A fitted model's guesses for materials that may not exist (not first-principles results)

ML-r2SCAN run on Bi12Nb3Li2Cl9O22 (Cm, no. 8) finished: hole mass = 3.15 m_e